Properties predicted by machine learning for materials that may not exist

Crystal & Space group & System & Method & Remark & Result \\
\hline
Im-3m Ta(110) on Fm-3m Rb2O(111) & - & - & ML-r²SCAN+rVV10 with HSE06 band edges & this method failed a lab check & n-type Schottky barrier 2.07 eV \\
monoclinic arsenic anhydride(111) surface & C2/c & - & ML-DFT (r2SCAN) & - & ionization potential 8.22 eV \\
a-As$_{58}$Sb$_9$Te$_{33}$ & - & - & ML-DFT (r2SCAN) & a learned potential made the glass & static relative permittivity ε$_r$ 26.2 \\
orthorhombic C$_2$ZrNiRh$_2$Pt$_3$ & Amm2 & - & ML-DFT (r2SCAN) & - & formation energy per atom -0.29 eV per atom \\
hexagonal Mg$_4$NiAs$_4$Ir$_5$ & P6/mmm & - & ML-DFT (r2SCAN) & - & formation energy per atom -0.41 eV per atom \\
LaMgZn2In & I-4m2 & - & ML-DFT (r2SCAN) & - & modulus of rigidity 39.8 GPa \\
orthorhombic Na$_2$SiN$_2$ & Ibam & temperature: 300 & ML-DFT (r2SCAN) & - & direction-averaged phonon thermal conductivity of the isotopically pure crystal at 300 K from the Boltzmann transport equation with r2SCAN 10.2 W/m·K \\
cubic In$_3$TaS$_4$ & I-43m & In-on-S antisite defect (InS), in the growth that favours it most & ML-r²SCAN+rVV10 with HSE06 band edges & further charges may be stable & formation energy for E$_F$ in the middle of the band gap 2.00 eV \\